# ML estimates for possibly hypothetical materials

With ML-r2SCAN+rVV10, we obtain for a-ZrTiHfOx (Zr:Ti:Hf = 45:39:16) (remark: a learned potential made the glass) a ΔEf of -3.5 eV per atom. With ML-r2SCAN+rVV10, we obtain for a-CH (atomic ratio C:H = 45:55, mass density 1.944 g cm⁻³) (remark: a learned potential made the glass) a ΔEf of 0.1 eV per atom.